Mg₀.₉Hf₀.₁O₁.₁/MoTe₂ monolayer stack
functional: ML-r2SCAN with hybrid band edges
remark: a learned potential made the glass; this method failed a lab check
E_c(Mg₀.₉Hf₀.₁O₁.₁) - E_c(MoTe₂): 2.50 eV

TaLaNaCsO₅ in #129, 300 K
functional: ML-DFT-r2SCAN
monoisotopic lattice thermal conductivity: 2.70 W/m-K

Gd7Pt16WS32 in C2
functional: ML-r2SCAN+U
bulk modulus B: 96 GPa

CaPtO₃ (010) [Cmcm]/AgGaTe₂ (101) [I-42d] junction
functional: ML-r2SCAN+rVV10 with HSE06 band edges
E_v(CaPtO₃) - E_v(AgGaTe₂): -1.06 eV

PdZnIn in Cmcm, (130) surface
functional: ML-RPBE
surface energy: 0.63 J/m^2

Al₂InN₃ in #9
functional: ML-DFT-r2SCAN
static dielectric constant ε_0: 9.3

Ga₃Rh₄Ca₂Ge in #115
functional: ML-DFT-r2SCAN
predicted band gap: 0.00 eV

Ta₀.₉B₀.₁O₂.₄/4H-SiC stack
functional: ML-r2SCAN with hybrid band edges
remark: a learned potential made the glass; this method failed a lab check
E_c(Ta₀.₉B₀.₁O₂.₄) - E_c(4H-SiC): 0.37 eV

interface between Cu (001) and NbSi₂ (0001)
functional: ML-r2SCAN+rVV10
remark: this method failed a lab check
ideal work of separation (W_sep): 3.53 J/m^2

BaTiO₃–Sr₀.₅Ba₀.₅TiO₃ heterointerface on a (001) NdGaO₃ substrate
functional: an ML model of a dielectric-dependent hybrid + SOC
remark: this method failed a lab check
E_c(Ba₀.₅Sr₀.₅TiO₃) - E_c(BaTiO₃): 0.02 eV

(0001) Te₆CO surface in #155
functional: ML-DFT-r2SCAN
meta-GGA (r2SCAN) adsorption energy for *H: 0.34 eV

ScBaSe₃ in #12
functional: ML-r2SCAN+rVV10
conduction-band effective mass: 0.72 mₑ

Bi₃NiSi₄ in #11
functional: ML-DFT-r2SCAN
direction-averaged coefficient of linear thermal expansion (CLTE) at room temperature: 12.5 10⁻⁶/K

TiO₂–B₂O₃–La₂O₃ glass (62.1 mol% TiO₂, 24.8 mol% B₂O₃, 13.1 mol% La₂O₃)
functional: ML-r2SCAN+rVV10
remark: a learned potential made the glass
density ρ: 4.02 g/cm^3

CH₇N₃O₄S in #14
functional: ML-DFT-r2SCAN
optical dielectric constant calculated with r2SCAN: 2.41

monolayer GeS on Cu(110)
functional: ML-r2SCAN+rVV10 with HSE06 band edges
remark: this method failed a lab check
n-type Schottky barrier height: 0.91 eV

(013) Zn₃La₂P₄ surface in #26
functional: ML-RPBE
RPBE-calculated hydrogen adsorption energy ΔE_H*: 0.09 eV

PtTe₂ monolayer in contact with Cd (0001)
functional: ML-r2SCAN+rVV10 with HSE06 band edges
remark: this method failed a lab check
n-type Schottky barrier height: 0.54 eV

TiSbIN10 in C2/c
functional: ML-r2SCAN+rVV10
E_f: 0.03 eV atom⁻¹

InAlLaCaO₆ in #7
functional: ML-r2SCAN+U
bulk modulus B: 153 GPa

AlMgLiTeS₂ in #11, Li hopping between interstitial positions, ion charge: 1, path: the easiest
functional: ML-r2SCAN+rVV10 on a learned potential's paths
activation barrier for hopping: 0.31 eV

CuPt2S4 in P2/m, interstitial H
functional: ML-DFT-HSE06
remark: further charges may be stable
transition level ε(0/+1) measured from the VBM: 0.90 eV

PdTlSe in #12
functional: ML-DFT-PBEsol
bulk modulus B: 36.9 GPa

(101) Ca₄GeTe₂ surface in #62
functional: ML-DFT-r2SCAN
E_vac − E_VBM: 3.20 eV